Properties predicted by machine learning for materials that may not exist (not calculations):

- magnesium bromide (110) surface in P4_2/mnm, from the bulk band edges: ML-HSE06 valence band maximum below the vacuum level 8.14 eV
- K3LiP2O7 (110) surface in C222_1, from the bulk band edges: ML-r2SCAN valence band maximum below the vacuum level 5.53 eV
- FeAsMg in P21/c, (100) surface, from the bulk band edges: ML-r2SCAN valence band maximum below the vacuum level 4.00 eV
- Cr2Si2O7 in C2/m, (110) surface, from the bulk band edges: ML-r2SCAN valence band maximum below the vacuum level 6.64 eV
- Be5Zn3CdHgSe8S2 (120) surface in Pm, from the bulk band edges: ML-HSE06 valence band maximum below the vacuum level 6.10 eV
- YAgO2 in P63/mmc, (10-11) surface, from the bulk band edges: ML-HSE06 valence band maximum below the vacuum level 4.54 eV
- Cs3OAt (10-12) surface in P6_3/mmc, from the bulk band edges: ML-HSE06 valence band maximum below the vacuum level 3.01 eV
- MgZn15O16 (310) surface in Cm, from the bulk band edges: ML-r2SCAN valence band maximum below the vacuum level 6.08 eV
- Pu2GeS6 (21-1) surface in P2/c, from the bulk band edges: ML-r2SCAN+rVV10 valence band maximum below the vacuum level 5.91 eV
- Sr5Nd4Bi2Se14 (001) surface in C2/m, from the bulk band edges: ML-r2SCAN+rVV10 (remark: 4f levels left out) valence band maximum below the vacuum level 5.39 eV
- Ag2HgPbBr6 in Pnma, (001) surface, from the bulk band edges: ML-HSE06 valence band maximum below the vacuum level 6.77 eV
- K2B3O8 (100) surface in P4bm, from the bulk band edges: ML-r2SCAN+U valence band maximum below the vacuum level 5.94 eV
- Rb2ZrSi3O9 (0001) surface in P6_3/m, from the bulk band edges: ML-HSE06 valence band maximum below the vacuum level 5.46 eV
- C16H15 (111) surface in P-1, from the bulk band edges: ML-r2SCAN valence band maximum below the vacuum level 5.07 eV
- Rb4SeS3 (110) surface in Cmmm, from the bulk band edges: ML-r2SCAN+rVV10 valence band maximum below the vacuum level 3.23 eV
- germanium monosulfide (01-13) surface in P-3c1, from the bulk band edges: ML-r2SCAN+rVV10 valence band maximum below the vacuum level 4.86 eV